According to ML-r²SCAN, a (100) slab of La12YAl10Cu9Ni5 in Pmc2_1 has a γ_surf of 1.14 J m-2.

According to ML-r2SCAN+rVV10, orthorhombic ZrO2 (100) covered by rhombohedral KDyS2 (10-11), fit 2 (remark: this method failed a lab check) has an interface separation energy of 0.73 J m-2.

According to ML-r2SCAN+rVV10 with HSE06 band edges, an Ag dopant on a Mg site in MgZnTe2 in P-4m2 (at the defect's most favorable μ limit) (remark: further charges may be stable) has a formation energy with the Fermi level at midgap of 0.12 eV.

At the ML-r2SCAN with hybrid band edges level, amorphous Ba0.8Y0.2O1.1 on GaN (remark: a learned potential made the glass; this method failed a lab check) shows a CBM of Ba0.8Y0.2O1.1 relative to GaN of 0.91 eV.

According to ML-r²SCAN, a (11-20) slab of AlPO4 (aluminum phosphate) in P-6m2 has an ionization potential (IP) of 7.94 eV.

At the ML-r2SCAN+rVV10 with HSE06 band edges level, tetragonal CdGeAs2 (101) on top of hexagonal BN (0001) shows a VBM of CdGeAs2 relative to BN of 2.08 eV.

According to ML-HSE06, Ga2FeSb12O36 in P-43m has an estimated energy band gap of 0.78 eV.

According to an ML model of a learned potential, amorphous Si53Sc24Ta23 oxide has a mass per unit volume of 3.78 g/cc.

According to ML-r²SCAN, the (20-21) surface of AcTc2Ge6 in P-31m has an E_vac − EF of 4.05 eV.

According to ML-r²SCAN, Ba5Mg4Ga in P4/mmm has a Drude plasma frequency calculated with r2SCAN of 3.23 eV.

According to ML-r²SCAN, Cu2ScTe2Se in P1 has a G of 17.1 GPa.

According to ML-r2SCAN with HSE06 band edges, a Ce dopant on a Zn site in kesterite silver zinc tin sulfide (at the defect's most favorable μ limit) (remark: further charges may be stable) has a formation energy with the Fermi level at midgap of 1.55 eV.

According to ML-r²SCAN, O3Ir in P63/mmc has a bulk modulus B0 of 146 GPa.

According to ML-r2SCAN+rVV10, amorphous As94Hf6 oxide (remark: a learned potential made the glass) has a density (d) of 4.35 g/cc.

At the ML-RPBE level, a (311) slab of TaIrB in Pmma shows a DFT (RPBE) adsorption energy for H* of -0.65 eV.

At the ML-HSE06 level, antisite As on the Ga sublattice in GaAsS4 in Cm (remark: further charges may be stable) shows a (0/-1) charge transition level above the VBM of 2.01 eV.

According to ML-r2SCAN+rVV10, Y4PtTeSe2 in P2/m has a G of 36.8 GPa.

According to ML-r2SCAN+rVV10, Ba2AgAuTe2S3 in I4/m (at 300 K) has a lattice thermal conductivity κ_pure of isotopically pure material of 0.88 W/(m K).

At the ML-r2SCAN with hybrid band edges level, amorphous Mg2Nb2O7 on monolayer WS2 (remark: a learned potential made the glass; this method failed a lab check) shows a CBM of Mg2Nb2O7 relative to WS2 of 1.12 eV.

At the ML-optB86b-vdW level, Sr17O16 in I4/m shows an E_form of -2.79 eV atom⁻¹.

According to ML-HSE06+SOC, the Al0.625In0.375As/Ga0.375In0.625P heterojunction (substrate: InAs(001)) (remark: this method failed a lab check) has a CBM of In0.625Ga0.375P relative to In0.375Al0.625As of -0.29 eV.

At the ML-r²SCAN level, Zn2Sn3Pt3Pb in P1 shows an ωp of 4.20 eV.

At the ML-r²SCAN level, Y3MgMn9In2Pt3 in P4/mmm shows an E_form of -0.45 eV atom⁻¹.

According to an ML model of a learned potential, a-Se0.77Sb0.18Si0.05 has a mass per unit volume of 4.56 g/cc.

At the ML-r²SCAN level, Ca2SSe in P2_1/m shows a Tr(κL)/3 of the isotopically pure material at 300 K (BTE, r2SCAN functional) of 8.5 W/(m K).

At the ML-r²SCAN level, Sr2Al10Zn17S34 in P2/m shows a r2SCAN-calculated ε_inf of 4.92.

According to ML-r2SCAN+U, Ca and O on each other's sites in Ca2V2O7 (calcium pyrovanadate) in Ima2 (charge: 0) has a site-exchange energy for two neighboring atoms of 5.70 eV.

According to ML-r²SCAN, CuMgAs2O7 in P2_1/c has an effective mass of electrons of 22.4 m0.

At the ML-HSE06+SOC level, the MgTe0.5S0.5/GaSb heterojunction (substrate: InAs(001)) (remark: this method failed a lab check) shows a VBM of MgS0.5Te0.5 relative to GaSb of -1.71 eV.

At the ML-r2SCAN on a learned potential's paths level, Zn vacancy diffusion in ZnMoN2 in P6_3/mmc (ion charge: 2, path: the easiest) shows an activation energy for migration of 1.01 eV.

At the ML-r²SCAN level, amorphous Fe57B15Ta20C8 (remark: a learned potential made the glass) shows a formation energy of 0.05 eV atom⁻¹.

At the ML-r2SCAN+rVV10 level, YMg3AsP2 in P6_3mc (300 K) shows a lattice thermal conductivity κ_pure of isotopically pure material of 5.1 W/(m K).